{"compound": "PdAg2Sn", "space_group": "Fm-3m", "method": "ML-r²SCAN", "G-modulus [GPa]": 19.7}
{"compound": "Th3Sn2N2", "space_group": "C2/m", "system": "(100) surface plane", "method": "ML-r²SCAN", "E_surf [J/m²]": 0.98}
{"compound": "TlSc2PS2", "space_group": "P-3m1", "method": "ML-r²SCAN", "bulk modulus K [GPa]": 65}
{"compound": "Ce2ZnH2Br7", "space_group": "P4/mnc", "method": "ML-HSE06", "estimated E_gap [eV]": 3.58}